# ML estimates for materials that may not exist (not simulated directly)

With ML-r2SCAN, we obtain for Nd$_3$NbO$_7$ (Cmcm, #63) (remark: without LO-TO splitting) a highest phonon wavenumber at q = 0 (without LO–TO splitting) of 823 1/cm.
With ML-r2SCAN+rVV10 with HSE06 band edges, we obtain for O replacing Sb in AlGaSb$_{2}$ (I$\bar{4}$2d, No. 122) (in the growth that favours it most) (remark: further charges may be stable) a defect formation energy with E$_{F}$ halfway between the VBM and CBM of 3.20 eV.